Estimates, from a fitted model

Columns: ML-estimated Debye temperature [kelvin]; ML-estimated enthalpy of formation [eV/atom]
Bi3Pt [#62] 137 -0.19
Li8La2CeIr2O13 414 -2.4
AsP2Ru2 497 -0.54
Fe0.94Zn0.06Sb2S4 239 -0.38
La0.8Ce0.2H3 383 -0.63
CsGa2Se2 163 -1.0
Os7B3 398 -0.09
Sc5Ge3 427 -1.0
Rh1.08Si0.9In0.1 427 -0.75
PtAs 196 -0.43
Eu2MgSi2 280 -0.62
YBIr 286 -0.74
Lu2Al0.92Ni0.08Si2 347 -0.73
BaRh4Ge12 292 -0.40
LaIr 165 -0.65
TbCoSb 280 -0.76
Hf2Ir 185 -0.78
TaPdS5 225 -0.68
CaCd2 221 -0.32
RbMg3CdAs3 262 -0.68
F7Nb3 354 -2.9
Zr1.98Y0.02Fe 256 -0.17
Ba7Al6Cu2As12 260 -1.0
YbCd2S2 225 -1.2
ZrNiAlN 530 -1.1
La5O2 216 -1.8
Sn7Nb3 252 -0.20
Cu2.82Ag0.18SbSe4 232 -0.22
NaAlAs 264 -0.56
SiPtS 389 -0.8
TbIrSn 245 -0.9
PrNi0.79Bi1.9404Sb0.0396 [P4/nmm] 189 -0.65